# Machine-learning estimates for materials that may not exist (not simulated directly)

With ML-DFT (r2SCAN), we obtain for melt-quenched amorphous GeAsSe (atomic ratio Ge:As:Se = 30:16:54) (remark: a learned potential made the glass) an ε_s of 11.5.

With ML-r²SCAN with HSE06 band edges, we obtain for a FeGe contact to O-terminated diamond(100) (remark: this method failed a lab check) an n-type barrier height of 3.26 eV.